## TlSbSe2 (space group P21/m)
ML-r²SCAN+rVV10 results
effective mass (holes): 0.36 m₀

## CaZn2P2 (0001) (P-3m1)/lithium fluoride (100) (Fm-3m) heterojunction
ML-r²SCAN+rVV10 with HSE06 band edges results
barrier height for holes going from CaZn2P2 to LiF: 5.66 eV

## Ca2La9MgPd3Pt6 (space group P-6m2)
ML-r²SCAN results
estimated band gap: 0.00 eV

## IrRu2 (space group Immm), Va_Ir⁰ defect, Ir-rich
ML-r²SCAN results
formation energy: 2.48 eV

## C6H4F2N2NiSe (space group Pmma)
ML-HSE results
high-frequency dielectric constant: 3.17

## monoclinic strontium chromate (011) surface, from the bulk band edges
ML-r²SCAN results
ionization potential (IP): 7.70 eV

## HgZn2NpO6 (space group P-1)
ML-r²SCAN results
effective mass (holes): 8.0 m₀

## non-crystalline WTaS (atomic ratio W:Ta:S = 54:25:21)
ML-r²SCAN+rVV10 results
remark: a learned potential made the glass
mass per unit volume: 15.30 g/cm3

## P63/mmc MoSe2(0001) on P63/mmc InGaO3(11-20)
ML-r²SCAN+rVV10 results
remark: this method failed a lab check
interfacial work of separation: 0.47 J m-2

## lead in contact with zinc selenide (001)
ML-r²SCAN results
interfacial energy: 0.30 J m-2

## K2Cu3Ge5O14 (0001) surface (space group R-3)
ML-r²SCAN results
ionization potential (IP): 4.61 eV

## BaZrAs2O6 (space group C2)
ML-r²SCANh results
remark: without LO-TO splitting
top zone-centre optical mode: 846 1/cm